Surrogate-model predictions

Calculations on the nearest-neighbour configuration of one Si atom in place of a host Al atom and Si occupying one Al site in α-Al2O3 with estimated HSE06 yield a binding energy associated with Si_Al(-1) + Si_Al(+1) → Si_Al–Si_Al(0) of 1.1 eV.

Calculations on Pt interstitial carrying total charge 0 in InGaAs2 (ordered zinc-blende) with surrogate r2SCAN yield a migration energy of 0.49 eV.

Calculations on W on Hf's site next to interstitial Co in HfZrO4 (space group Pc) (an ordered alloy) with ML-HSE06 yield a binding energy (positive if they attract) (W_Hf(+2) + Co_i(+3) → W_Hf–Co_i(+5)) of -0.57 eV.

With ML-estimated HSE06, we obtain for the Sc_Si substitutional defect with an empty O lattice site as its nearest neighbour in α-quartz SiO2 a reaction energy gain for Sc_Si(-1) + v_O(+2) → Sc_Si–v_O(+1) of 3.88 eV.